Surrogate-model predictions

ML-r2SCAN+rVV10 run on TaGe2(0001)/ScNi2(111) junction finished: work of separation W_sep = 4.26 J/m^2
ML-r2SCAN+rVV10 run on YNiSb(110)/ZnSnSb2(110) junction finished: work of separation W_sep = 1.85 J/m^2
ML-r2SCAN+rVV10 run on interface between Zr(0001) and SnO2(100) (rutile structure) (remark: this method failed a lab check: a work of adhesion's change between two substrates) finished: work of separation W_sep = 5.53 J/m^2
ML-r2SCAN+rVV10 run on PrB6(111)/YAg(111) junction finished: work of separation W_sep = 2.1 J/m^2
ML-r2SCAN+rVV10 run on CaSO4(010)/ScVO4(110) junction finished: work of separation W_sep = 0.44 J/m^2
ML-r2SCAN+rVV10 run on Im-3m W(110) on Fd-3m YPt2(111) finished: work of separation W_sep = 4.56 J/m^2
ML-r2SCAN+rVV10 run on Al(100)/Os(0001) junction finished: work of separation W_sep = 4.45 J/m^2
ML-r2SCAN+rVV10 run on HfW2(100)/V2C(110) junction finished: work of separation W_sep = 5.51 J/m^2